Machine-learning estimates, not calculations

We ran surrogate HSE06 on a nearest-neighbor pair of the In vacancy and Li substituting for In in zinc-blende InP (remark: shallow levels aren't counted) and found that its transition level above valence band (-3/-4) is 1.3 eV.
We ran ML-HSE06 on Na on Mo's site next to interstitial O in 2H-MoS2 (P63/mmc) (remark: shallow levels aren't counted) and found that its position of the -2/-3 level above the VBM is 1.17 eV.
When P substituting for Hf adjacent to Ta substituting for Hf in monoclinic HfO2 is calculated with surrogate HSE06 (remark: shallow levels aren't counted), the transition level above valence band (+2/0) is 3.91 eV.
When a nearest-neighbor pair of a Cr atom at an interstitial site and a V_Ge vacancy in diamond-cubic Ge is calculated with ML-estimated HSE06 (remark: shallow levels aren't counted), the thermodynamic charge transition level (-1/-2) from the valence band is 0.53 eV.
We ran ML-HSE06 on In occupying one C site as a nearest neighbour of Cu at an interstitial site in diamond (C) (remark: shallow levels aren't counted) and found that its 0/-1 level, VBM-referenced is 4.77 eV.
We ran surrogate HSE06 on Be on Si's site next to interstitial N in 4H-SiC (P63mc) (remark: shallow levels aren't counted) and found that its ε(+1/0) − E_V is 0.78 eV.
When the nearest-neighbour configuration of Fe at a site normally held by Ti and a single As atom replacing Ti in tetragonal SrTiO3 (I4/mcm) is calculated with surrogate HSE06 (remark: shallow levels aren't counted), the thermodynamic 0/-2 level above the valence band is 3 eV.
When N on O's site next to S on O's site in bixbyite In2O3 is calculated with ML-estimated HSE06 (remark: shallow levels aren't counted), the ε(+3/+1) referenced to the valence band edge is 1.49 eV.
We ran ML-predicted HSE06 on Sc in place of one Al atom next to Ti substituting for Al in B3 AlAs (remark: shallow levels aren't counted) and found that its ε(+1/0) above the valence band maximum is 1.02 eV.
We ran ML-predicted HSE06 on a nearest-neighbor pair of a Be atom at an interstitial site and substitutional N on the O sublattice in cubic Y2O3 (remark: shallow levels aren't counted) and found that its transition level above valence band (+6/+5) is 0.83 eV.
We ran ML-HSE06 on the Ga_Ce-Li_i pair in ceria (CeO2) (remark: shallow levels aren't counted) and found that its thermodynamic -1/-2 level above the valence band is 3.33 eV.
We ran surrogate HSE06 on a Ta_La substitution paired with a La_i interstitial in rhombohedral LaAlO3 (remark: shallow levels aren't counted) and found that its energy of the +3/+2 transition above the valence band top is 4.13 eV.